A fitted model's guesses

[ML-r2SCAN meta-GGA] Sc₄MgB₆ (scandium magnesium boride) (space group No. 65): Debye temperature = 845 K
[ML-r2SCAN meta-GGA] ScNi₂IrC (scandium nickel iridium carbide) (space group No. 123): Debye temperature = 397 K
[ML-r2SCAN+rVV10] Cu₂AlGeTe₄ (space group No. 121): Debye temperature = 181 K
[ML-r2SCAN meta-GGA] ZrFeN₃ (zirconium iron nitride) (space group No. 2): Debye temperature = 492 K
[ML-r2SCAN meta-GGA] Sr-Pd-Zn compound SrPd₂Zn₂ (space group No. 139): Debye temperature = 231 K
[ML-r2SCAN+U] Mn₄Ga₃Rh₃F₂₈ (manganese gallium rhodium fluoride) (space group No. 4): Debye temperature = 367 K
[ML-r2SCAN+rVV10] InRuF₆ (indium ruthenium fluoride) (space group No. 12): Debye temperature = 297 K
[ML-r2SCAN meta-GGA] Al2Mo3O12 (space group Pbcn): Debye temperature = 460 K
[ML-r2SCAN meta-GGA] HgWO4 (space group R-3m): Debye temperature = 220 K
[ML-r2SCAN meta-GGA] VCoSi₃ (vanadium cobalt silicide) (space group No. 65): Debye temperature = 682 K
[ML-r2SCAN meta-GGA] AlZr₄N₂S (space group No. 187): Debye temperature = 540 K
[ML-r2SCAN meta-GGA] Ca2DyAu3Zn4 (space group R3m): Debye temperature = 187 K
[ML-r2SCAN meta-GGA] TmAl2 (space group Cmcm): Debye temperature = 378 K
[ML-r2SCAN meta-GGA] Ti2CrCoV2Al2 (space group P-4m2): Debye temperature = 534 K
[ML-r2SCAN meta-GGA] Zn₃AsS₄Br (space group No. 186): Debye temperature = 260 K
[ML-r2SCAN+rVV10] CuS₂O₅ (space group No. 15): Debye temperature = 265 K